{"formula": "Al2TeSe4", "sg": "I4/m", "xc": "ML-r²SCAN", "mean lattice thermal conductivity with one isotope of each element at 300 K by the Boltzmann equation in r2SCAN [W/(m K)]": 4.7}
{"formula": "orthorhombic Ta3Cr3Ga2", "sg": "Pmm2", "xc": "ML-r²SCAN", "formation energy [eV per atom]": -0.06}
{"formula": "Pt2Al3Sb", "sg": "P21", "case": "(021) surface", "xc": "an ML model of the study of adsorption in HSE06+D4 (starting from r²SCAN+rVV10's structures)", "adsorption energy of O by HSE06+D4 [eV]": -1.05}
{"formula": "rhombohedral K4Cr4Te7Se", "sg": "R3m", "case": "N at the Se position (N_Se)", "xc": "ML-HSE", "remark": "further charges may be stable", "transition level above valence band (0/-1) [eV]": 0.19}
{"formula": "tetragonal Sr2MgGe4Al3", "sg": "P-4m2", "xc": "ML-r²SCAN", "bulk modulus [GPa]": 58}
{"formula": "rhombohedral MgCO3", "sg": "R-3c", "case": "Al at the Mg position (Al_Mg)", "xc": "ML-r²SCAN with HSE06 band edges", "remark": "further charges may be stable", "transition level above valence band (+1/0) [eV]": 6.10}
{"formula": "PbTiO3/AgNbO3 heterojunction on K0.5Ag0.5TaO3(001)", "xc": "an ML model of a dielectric-dependent hybrid+SOC", "remark": "this method failed a lab check", "electron barrier from the first layer into the second [eV]": -0.46}
{"formula": "BiMnO2Br", "sg": "C2/m", "xc": "ML-r²SCAN and PBEsol+U", "static dielectric constant": 22.9}